Estimates, from a fitted model

For each compound: ML-estimated band gap [eV]; ML-estimated linear thermal expansion coefficient [10⁻⁶/K]
LaMgBiO = 0.82 14.1
SrCu2GeTe4 = 0.79 14.6
Pb(CuS)2 = 1.01 16.0
B(IO3)3 = 3.90 26.1
Lu0.75Tm0.25Y15O24 = 5.68 8.5
B3O7RbZn2 = 4.70 13.1
KLiWO4 = 5.29 27.4
BaGa2GeTe6 = 0.92 14.1
Bi4S3O4 = 1.12 15.8
Pb0.98Sn0.02Se = 0.18 19.5
NaVP2S6 = 1.59 18.1
K5Ce2Sm3Pb3Se16 = 1.35 16.3
Sn2.99Ge0.01N4 = 1.70 6.5
Eu0.95Ba0.05Zn2Sb2 = 0.44 15.4
NiC2(ON)2 = 3.43 15.0
EuLiPSe3.8S0.2 = 2.02 17.5
SrMn4Cu3O12 = 0.77 9.1
La4BiInS9 = 1.81 12.9
NaAuCl3.68F0.32 = 2.37 33.3
Nb5Mg16FeN20 = 2.39 8.6
Cu3NbO2S2 = 2.45 10.6
LaZnSO = 3.08 13.8
CoC0.4Si1.6S2N2 = 2.81 10.2
EuPr2O4 = 2.01 11.2